Machine-learning estimates, not calculations

{"formula": "P6_3/mmc Zn(0001) deposited on P4/mmm CuAu(110)", "xc": "estimated r2SCAN+rVV10", "work of separation [J/m²]": 2.25}
{"formula": "P-6m2 ZrTe(10-11) deposited on P-3m1 TiTe2(0001)", "xc": "estimated r2SCAN+rVV10", "work of separation [J/m²]": 1.33}
{"formula": "Imma BaPbO3(110) deposited on Pn-3m Cu2O(111)", "xc": "estimated r2SCAN+rVV10", "work of separation [J/m²]": 1.56}
{"formula": "Pm-3m YZn(110) on Pnma GeS(001)", "xc": "estimated r2SCAN+rVV10", "remark": "this method failed a lab check: work of separation", "work of separation [J/m²]": 1.66}
{"formula": "Fm-3m LaMg3(111) deposited on Pm-3m Cu3Au(111)", "xc": "estimated r2SCAN+rVV10", "work of separation [J/m²]": 2.76}
{"formula": "Im-3m Mo(100) on Im-3m Nb(100)", "xc": "estimated r2SCAN+rVV10", "work of separation [J/m²]": 5.3}
{"formula": "P6_3/mmc Hf(0001) deposited on F-43m CdSe(111)A", "xc": "estimated r2SCAN+rVV10", "remark": "this method failed a lab check: work of separation", "work of separation [J/m²]": 2.5}
{"formula": "P6_3/mcm Nb5N6(10-10) deposited on Cmcm ZrSi2(001)", "xc": "estimated r2SCAN+rVV10", "work of separation [J/m²]": 2.79}
{"formula": "P21/m Bi2In4S9(001) on Cmm2 V2MoO8(010)", "xc": "estimated r2SCAN+rVV10", "work of separation [J/m²]": 0.94}
{"formula": "P63/mmc Zn(0001) on Cmcm LaRh(010)", "xc": "estimated r2SCAN+rVV10", "work of separation [J/m²]": 1.76}
{"formula": "Imma BaAg2(112) on P4/nmm BaHCl(001)", "xc": "estimated r2SCAN+rVV10", "remark": "this method failed a lab check: work of separation", "work of separation [J/m²]": 0.43}
{"formula": "I4/mcm Zr2Si(211) deposited on R-3m RbLuSe2(0001)", "xc": "estimated r2SCAN+rVV10", "remark": "this method failed a lab check: work of separation", "work of separation [J/m²]": 0.32}
{"formula": "P3121 IrGe4(0001) on Fm-3m TiC(100)", "xc": "estimated r2SCAN+rVV10", "work of separation [J/m²]": 2.07}
{"formula": "Pbcn Rh2S3(001) deposited on Fm-3m Mg2Sn(110)", "xc": "estimated r2SCAN+rVV10", "work of separation [J/m²]": 1.82}
{"formula": "Fd-3m MgSc2S4(110) deposited on I4_1/amd TiO2(101)", "xc": "estimated r2SCAN+rVV10", "work of separation [J/m²]": 0.8}
{"formula": "I4/mmm TiGa3(001) on P4/mmm CoPt(100)", "xc": "estimated r2SCAN+rVV10", "work of separation [J/m²]": 4.27}
{"formula": "CoAl(110) coating on BaWO4(101)", "xc": "estimated r2SCAN+rVV10", "remark": "this method failed a lab check: a work of adhesion's change between two substrates", "work of separation [J/m²]": 0.46}
{"formula": "Pmmn Cu3Ge(001) deposited on Pm-3m SrZrO3(100)", "xc": "estimated r2SCAN+rVV10", "remark": "this method failed a lab check: work of separation", "work of separation [J/m²]": 1.33}
{"formula": "R-3 Ba2BiSbO6(01-12) deposited on Pnma CaSnO3(010)", "xc": "estimated r2SCAN+rVV10", "work of separation [J/m²]": 1.07}
{"formula": "Fd-3m Fe3O4(111) deposited on Cmcm CsCuO(010)", "xc": "estimated r2SCAN+rVV10", "remark": "this method failed a lab check: work of separation", "work of separation [J/m²]": 0.84}
{"formula": "F-43m AlP(110) deposited on I-42d CuGaS2(101)", "xc": "estimated r2SCAN+rVV10", "work of separation [J/m²]": 0.93}
{"formula": "P6/mmm SrAg5(0001) deposited on R-3c InF3(11-20)", "xc": "estimated r2SCAN+rVV10", "remark": "this method failed a lab check: work of separation", "work of separation [J/m²]": 1.85}
{"formula": "R-3m PdCoO2(0001) on I4/m Hf5Te4(110)", "xc": "estimated r2SCAN+rVV10", "work of separation [J/m²]": 3.26}
{"formula": "Cmcm HfSi2(010) deposited on Fm-3m SrTe(100)", "xc": "estimated r2SCAN+rVV10", "remark": "this method failed a lab check: work of separation", "work of separation [J/m²]": 0.67}